Estimates, from a fitted model

# ML-estimated room-temperature resistivity [μΩ-cm]; ML-estimated thermal conductivity κ [W m⁻¹ K⁻¹]; ML-estimated volume per atom [Å³ per atom]; ML-estimated Debye temperature [kelvin]
zirconium monogermanide 74, 16.2, 18.64, 416
YbBi 69, 7.0, 30.9, 145
Sr0.92Ba0.08 33, 14.0, 55.9, 139
MnCr2Rh9 27, 31.4, 13.65, 431
Na1.8Mo6Se5.95S0.05 120, 2.91, 21.3, 210
Na5Sr0.1Ba2.9N 54, 10.2, 41.4, 133
YPdHg 46, 17.3, 21.1, 207
GdPdB4 56, 21.6, 10.75, 531